Surrogate-model predictions

Formula	Symmetry	System	Theory	Remark	Result
CdTe	-	F interstitial with charge +1, zinc-blende	ML-estimated r2SCAN	-	migration barrier 0.72 eV
diamond-cubic Ge	-	In on Ge's site next to Te on Ge's site	ML-predicted HSE06	-	association energy for In_Ge(-1) + Te_Ge(+2) → In_Ge–Te_Ge(+1) 0.89 eV
bulk 2H-WSe2	-	Lu interstitial with charge +1	ML-r2SCAN	-	energy barrier for diffusion (excluding formation) 1.73 eV
monoclinic ZrO2	-	Mg occupying one Zr site next to an extra O atom between lattice sites	estimated HSE06	-	reaction energy gain for Mg_Zr(-2) + O_i(-2) → Mg_Zr–O_i(-4) -0.42 eV
alpha-quartz GeO2	P3121	Al atom occupying a Ge site next to Ta substituting for Ge	estimated HSE06	-	pair binding energy at total charge 0 0.88 eV
wurtzite GaN	-	C on Ga's site next to interstitial C	ML-HSE06	shallow levels aren't counted	transition level for +1/0 relative to the VBM 2.53 eV
zinc-blende GaP	F-43m	Zr-on-Ga substitution next to Si at a site normally held by Ga	estimated HSE06	-	binding energy for Si_Ga(+1) + Zr_Ga(+1) → Si_Ga–Zr_Ga(+2) -0.28 eV
ZnSe	-	+2 state of Pd interstitial, zinc-blende	ML-predicted HSE06	-	rate-limiting migration barrier 0.62 eV
β-Ga2O3	C2/m, no. 12	complex of an O self-interstitial and the vanadium interstitial	ML-estimated HSE06	-	Eb (> 0 is attractive) for n-type limit, EF = Ec 1.46 eV
HfO2	P21/c	S hopping via vacancies, monoclinic, on O's site, paired with a vacancy of O, charge -2	estimated r2SCAN	-	hopping barrier for long-range diffusion 3.37 eV
beta-Si3N4	-	single Na atom replacing Si adjacent to the In-on-Si substitution	ML-HSE06	-	binding energy when E_F lies at the valence band's top 0.82 eV
2H-MoS2	-	Ag occupying one Mo site and a single B atom replacing Mo side by side	estimated HSE06	-	energy lowering upon pairing, Ag_Mo(-1) + B_Mo(-2) → Ag_Mo–B_Mo(-3) 0.29 eV
bulk hexagonal BN	-	Li_i interstitial next to interstitial N	ML-predicted HSE06	shallow levels aren't counted	-1/-2 thermodynamic level (from VBM) 4.3 eV
wurtzite ZnO	P63mc	As on Zn's site next to Ti on Zn's site	ML-predicted HSE06	shallow levels aren't counted	transition level above valence band (+5/+3) 0.6 eV
La2O3	P-3m1	P interstitial with charge +1, hexagonal	surrogate r2SCAN	-	long-range migration barrier 1.18 eV
α-Al2O3	-	single Na atom replacing Al with an interstitial N atom as its nearest neighbour	surrogate HSE06	-	complex binding energy, Na_Al(-2) + N_i(-1) → Na_Al–N_i(-3) -0.72 eV
zinc-blende GaAs	-	substitutional Si on the As sublattice next to Ti replacing a Ga atom	ML-predicted HSE06	-	binding energy (positive if they attract) (between neutral defects) 1.18 eV
4H-SiC	-	Ga substituting for Si paired with interstitial Mn	ML-HSE06	shallow levels aren't counted	ε(+2/+1) above the valence band maximum 0.47 eV
zinc-blende SiGe	F-43m	first-neighbour pair formed by S occupying one Ge site and one O atom in an interstitial position, an ordered alloy	ML-estimated HSE06	-	binding energy with the Fermi level at the conduction band's bottom 0.71 eV
Si2N2O	Cmc21	1NN complex of an interstitial Mn atom with a vacancy on the N sublattice	estimated HSE06	shallow levels aren't counted	position of the 0/-1 level above the VBM 4.78 eV
w-AlN	-	nearest-neighbour configuration of Fe substituting for Al and B occupying one Al site	ML-predicted HSE06	-	binding energy of the -1 complex 0.24 eV
α-quartz SiO2	-	N_i interstitial beside a V_Si vacancy	ML-HSE06	-	binding energy (positive if they attract) (v_Si(0) + N_i(+2) → v_Si–N_i(+2)) 4.36 eV
C	Fd-3m	interstitial C next to interstitial vanadium (V, which isn't a vacancy)	ML-hybrid DFT (HSE06)	shallow levels aren't counted	(1+/0) CTL above the VBM 2.84 eV
tetragonal SrTiO3	I4/mcm	Cu on the Ti sublattice in the first coordination shell of N substituting for O	estimated HSE06	shallow levels aren't counted	transition level above valence band (+6/+4) 0.39 eV
wurtzite BeO	-	Hf on Be's site next to W on Be's site	ML-estimated HSE06	-	binding energy (positive if they attract) (Hf_Be(0) + W_Be(0) → Hf_Be–W_Be(0)) 2.08 eV
cuprite (Cu2O)	-	single La atom replacing Cu and the Cl-on-O substitution side by side	ML-HSE06	-	neutral binding energy 1.02 eV
AlAs	F-43m	Ru migration by the interstitial mechanism, zinc-blende, charge +2	surrogate r2SCAN	-	migration enthalpy 1.47 eV
zinc-blende ZnS	-	substitutional As on the Zn site as a nearest neighbour of the H_i defect	ML-predicted HSE06	shallow levels aren't counted	thermodynamic +2/0 level above the valence band 1.31 eV
InGaZnO4	P2/m	W_Zn-Zr_Ga complex, an ordered alloy	ML-HSE06	-	binding energy (positive if they attract) (between neutral defects) -0.08 eV
ZrSiO4	-	Sc in interstitial configuration [+3], zircon-type	surrogate r2SCAN	-	long-range migration barrier 0.53 eV
diamond cubic Si	Fd-3m	nearest-neighbor pair of an Y atom occupying a Si site and Se substituting for Si	surrogate HSE06	-	energy released by the reaction Se_Si(+2) + Y_Si(-1) → Se_Si–Y_Si(+1) 1.9 eV
zinc-blende InP	-	Cl on P's site next to Ta on In's site	ML-HSE06	-	fixed-charge binding energy for Cl_P(+2) + Ta_In(+1) → Cl_P–Ta_In(+3) -0.44 eV